Surrogate-model predictions

We ran surrogate r2SCAN+rVV10 on Pm-3m ScPt3(111) on P4mm BaTiO3(110) (remark: this method failed a lab check: work of separation) and found that its work of separation is 1.54 J/m^2.

When La(0001) (P6$_{3}$/mmc) on a Nb$_{3}$Pt(111) (Pm$\bar{3}$n) substrate is calculated with surrogate r2SCAN+rVV10, the work of separation is 3.26 J/m^2.